Surrogate-model predictions

Q: What does estimated r2SCAN+rVV10 give for tetragonal Ti5Te4 (110) on trigonal Te (10-10) (remark: this method failed a lab check: work of separation)?
A: The work of separation is 0.5 J/m².

Q: What does estimated r2SCAN+rVV10 give for cubic LaRh2 (110) on rhombohedral SrCN2 (01-12) (remark: this method failed a lab check: work of separation)?
A: The work of separation is 1.2 J/m².

Task: estimate the estimated r2SCAN+rVV10 result for Pm-3m TaIr3(111) on Cmcm ZrSi(001).
Answer: work of separation 4.39 J/m²

Q: What does estimated r2SCAN+rVV10 give for cubic ZrW2 (100) on tetragonal FePt (100)?
A: The work of separation is 5.1 J/m².

Q: What does estimated r2SCAN+rVV10 give for orthorhombic Mg2SiO4 (100) on cubic PbTe (100)?
A: The work of separation is 0.62 J/m².

Task: estimate the estimated r2SCAN+rVV10 result for orthorhombic Co2Si (001) on orthorhombic BaCl2 (100) (remark: this method failed a lab check: work of separation).
Answer: work of separation 0.72 J/m²

Task: estimate the estimated r2SCAN+rVV10 result for cubic Ni (100) on cubic Nb3Au (100).
Answer: work of separation 4.21 J/m²

Q: What does estimated r2SCAN+rVV10 give for cubic CuAu3 (100) on cubic Cu3NbSe4 (100) (remark: this method failed a lab check: work of separation)?
A: The work of separation is 1.37 J/m².

Task: estimate the estimated r2SCAN+rVV10 result for P42/mnm ZnF2(110) on P212121 Ag2GeO3(001).
Answer: work of separation 1.17 J/m²

Task: estimate the estimated r2SCAN+rVV10 result for cubic Ti3InN (100) on hexagonal NbAu2 (11-20).
Answer: work of separation 3.7 J/m²

Q: What does estimated r2SCAN+rVV10 give for rhombohedral CrGeTe3 (0001) on cubic CdF2 (111)?
A: The work of separation is 0.45 J/m².

Task: estimate the estimated r2SCAN+rVV10 result for cubic NbRh3 (111) on cubic RuTe2 (100) (remark: this method failed a lab check: work of separation).
Answer: work of separation 2.33 J/m²